Q: What does ML-DFT (r2SCAN) give for a (021) slab of Pb₆Rh₁₁Zn₄ [Cm]?
A: The E_vac − E_F is 4.3 eV.